Values estimated by a neural network for known or invented materials (not first-principles results).

1. PbFCl-type barium hydride chloride (001) grown on rhombohedral cesium germanium iodide (11$\bar{2}$0): ML-r2SCAN+rVV10 (remark: this method failed a lab check) interface separation energy 0.16 J/m²